Predictions of a model fitted to DFT for possibly hypothetical materials:

Task: estimate the ML-r2SCAN with HSE06 band edges result for N on S's site in MgZnS2 in P-4m2 (remark: further charges may be stable).
Answer: acceptor ionization energy (-1/0) 0.97 eV

Q: What does ML-r2SCAN+rVV10 with HSE06 band edges give for a Re(0001) coating on KCl(001)?
A: The electron Schottky barrier is 2.78 eV.

Task: estimate the ML-r2SCAN result for a crystalline ZrN/amorphous HfSiO4 gate stack (remark: a learned potential made the glass; this method failed a lab check).
Answer: effective work function of the metal on the dielectric 3.63 eV

Task: estimate the ML-r2SCAN+U result for triclinic LuV3Sb2(PO4)6 in P1.
Answer: conduction-band effective mass 33 m₀